# Properties predicted by machine learning

Within ML-r2SCAN, Al1 C1 Fe1 Si2 Y2 in No. 44 is found to have a heat of formation of -0.59 eV per atom.